As2Se3 (arsenic triselenide) [#14], Si on the As site (Si_As) | ML-r2SCAN+rVV10 with HSE06 band edges (remark: further charges may be stable) | (1−/0) acceptor level above the valence band 1.05 eV